# Values estimated by a neural network (not simulated directly)

Cu5Bi3H5Au2Se6S9 (P-1), hydrogen-on-copper antisite, at the defect's most favorable μ limit by ML-r2SCAN with HSE06 band edges (remark: further charges may be stable) => defect formation energy E^f for a mid-gap Fermi level 0.7 eV
MoNbMn9As3P8 (P63/mmc) by ML-DFT (r2SCAN) => shear modulus 83 GPa
Pnma SnS(100) on P-3m1 CaMg2As2(10-11) by ML-r2SCAN+rVV10 with HSE06 band edges => Ev(SnS) - Ev(CaMg2As2) -0.4 eV
CaGeP2 (I-42d), phosphorus-on-calcium antisite by ML-r2SCAN with HSE06 band edges (remark: further charges may be stable) => acceptor ionization energy (0/-) 0.7 eV
Mg14Sc2N3 (Fm-3m), neutral vacancy on the nitrogen sublattice, in the nitrogen-rich limit by ML-DFT (r2SCAN) => E_f 3.9 eV
Ni2SrAs2 (I4/mmm) by ML-hybrid DFT (HSE06) => estimated Eg 0.0 eV
SbS (C2/c), bismuth-for-sulfur substitution by ML-r2SCAN+rVV10 with HSE06 band edges (remark: further charges may be stable) => E(+/0) - E_VBM 0.4 eV
Cs3B6H12S4Br (P63mc) by ML-DFT (r2SCAN) => clamped-ion permittivity ε∞ computed with the r2SCAN functional 2.9
Bi2CaO4 (100) (Pnma) by ML-DFT (r2SCAN) => surface energy per unit area 0.3 J m-2
Am2YBaF11 (Pmma) by ML-DFT (r2SCAN) => estimated Eg 0.9 eV
In0.875Al0.0625Ga0.0625Sb/InSb interface, strained to In0.9375Ga0.0625Sb (001) by ML-HSE06+SOC (remark: this method failed a lab check) => Ev(In0.875Al0.0625Ga0.0625Sb) - Ev(InSb) 0.0 eV
Tm2AuLiO4 (P-3m1) by ML-DFT (r2SCAN) (remark: without LO-TO splitting) => top zone-centre optical mode 677 cm-1